ML-r2SCAN+rVV10 gives the (2 1 0) surface plane of Pb5ZrSi4O15 in P4 an ionization energy of 5.8 eV. ML-DFT (r2SCAN) predicts that the (1 0 0) surface plane of BaCuIn2Ge in I4mm has an electron work function of 3.5 eV. ML-r2SCAN+rVV10 with HSE06 band edges predicts that a film of cesium sulfide (100) on indium tantalate (110) has a ΔE_v (Cs2S relative to InTaO4) of 3.2 eV. ML-DFT (r2SCAN) predicts that Y6B2Mo2N3 in P21/m has a G of 67 GPa. ML-r2SCAN, quasi-harmonic to first order predicts that Er2LuC2 in P3m1 has a mean linear thermal expansion coefficient at room temperature from r2SCAN of 7 10⁻⁶/K. ML-DFT (r2SCAN) predicts that the AuIn2/α-Ga2O3 (0001) contact has an interfacial energy σ of 1.1 J m-2. ML-hybrid DFT (HSE06) gives RbBi2(SO3)Cl5 in P21/c a predicted electronic band gap of 4.4 eV. ML-r2SCAN+U gives La4Mn6O19 in I23 an incompressibility of 150 GPa.